Estimates, from a fitted model

# ML-estimated energy gap [electronvolts]; ML-estimated bulk modulus [GPa]; ML-estimated highest phonon frequency [cm^-1]; ML-estimated Debye characteristic temperature [kelvin]
SrH<sub>2</sub>S<sub>1.97</sub>Te<sub>0.03</sub> = 3.77 21.1 2976 230
BaTl2O4 = 1.88 111 564 250
KBe<sub>2</sub>B<sub>0.8</sub>Cl<sub>0.2</sub>O<sub>3</sub>F<sub>2</sub> = 8.28 46.9 1340 500
La0.72Y0.28H3 = 2.10 70 1580 420
BaS<sub>0.25</sub>Te<sub>0.75</sub> = 3.12 35.6 159 180
Ga1.2Cu0.9Se2.1 = 1.59 66 255 260
As4 K2 O14 Pt3 = 2.48 38.6 891 260
Cs2 Ge1 Mg1 Te4 = 1.42 14.4 291 130
Rb<sub>3</sub>Ga<sub>2</sub>Br<sub>9</sub> (rubidium gallium bromide) = 3.90 11.6 266 130
NaBe<sub>4</sub>P<sub>3</sub> (sodium beryllium phosphide) = 1.68 63 626 560
Ge5 La3 N9 O1 = 3.24 139 903 460
Li2 Si1 Te4 Zn1 = 1.88 31.0 408 190
Ge1 K2 O5 Ti1 = 4.05 66 905 430
Zn1.95Sr0.05TaN3 = 2.53 140 819 380
Eu6ErAgSe9S2 = 1.14 64 257 210
La4 O4 S3 = 2.79 89 493 320
Zn<sub>0.982</sub>La<sub>1.6048</sub>Cr<sub>0.4012</sub>Al<sub>0.004</sub>O<sub>4</sub> = 3.12 138 705 400
ordered MnTe<sub>0.5</sub>S<sub>0.5</sub> = 2.15 45.7 311 210
Sr2Cd0.08Cu0.92O2Cl2 = 2.05 63 531 310
CsAgZnS<sub>2</sub> (cesium silver zinc sulfide) = 3.06 27.4 337 190
Mo<sub>0.9</sub>W<sub>0.1</sub>S<sub>0.28</sub>Se<sub>1.72</sub> = 1.63 49.4 415 260
Al<sub>0.88</sub>In<sub>0.12</sub>Sb (aluminum indium antimonide) = 1.60 55 332 280
Gd<sub>2</sub>Fe<sub>2</sub>Al<sub>2</sub>O<sub>9</sub> (gadolinium iron aluminum oxide) = 2.52 173 817 570
Cs<sub>2</sub>NaY<sub>0.4</sub>La<sub>0.6</sub>I<sub>6</sub> = 3.90 12.1 164 110
Bi1 Cl9 Cs3 Sb1 = 2.81 15.3 311 150
CuAl0.97In0.03Se2 = 2.61 74 373 280
Li<sub>0.25</sub>Na<sub>0.75</sub>EuH<sub>3</sub> (lithium sodium europium hydride) = 1.64 32.4 1130 360
CsScV<sub>2</sub>O<sub>7</sub> (cesium scandium vanadium oxide) = 2.92 47.9 984 350
HC<sub>3</sub>SeCl = 2.41 11.4 3006 200
SmBa9As3N4 = 0.91 40.7 481 190
Sr2YTa0.95Nb0.05O6 = 4.47 145 808 450
Hg<sub>2.85</sub>Cd<sub>0.15</sub>AsS<sub>4</sub>Cl = 2.42 32.6 418 170